crystal; space group; theory; remark; highest-frequency Γ mode without LO–TO splitting [cm^-1]
SrHfN3; No. 12; ML-r²SCAN; without LO-TO splitting; 1610
Rb2Zn3Te4; P-1; ML-r2SCAN+rVV10; without LO-TO splitting; 208
HC2F7O6; No. 2; ML-r²SCAN; without LO-TO splitting; 2547
ZnFe2F6; No. 136; ML-r2SCAN+U; without LO-TO splitting; 507
C14H15N3; Cc; ML-r2SCAN+rVV10; without LO-TO splitting; 3242
Y3RuO7; No. 20; ML-r2SCAN+U; without LO-TO splitting; 805
ZnAs2Br2; No. 166; ML-r²SCAN; without LO-TO splitting; 277
CsCl-type NpTe; -; ML-r2SCAN+rVV10; without LO-TO splitting; 108